Neural-network predictions for known or invented materials (not simulated directly):

compound; space group; theory; ionization energy [eV]
half-Heusler ZrCoAs(100) surface; -; ML-r2SCAN meta-GGA; 3.56
triclinic C19H17NS2(11-1) surface; P-1, triclinic; ML-r2SCAN+rVV10; 5.01